Surrogate-model predictions (not calculations)

With ML-RPBE, we obtain for the (1 1 2) facet of Be6CuSi5Ru3 (I4mm, no. 107) an adsorption energy of N by RPBE of -0.6 eV. Calculations on the (001) surface of Co4Zn2N (I41/amd) with ML-RPBE yield an adsorption energy of H by RPBE of -0.2 eV.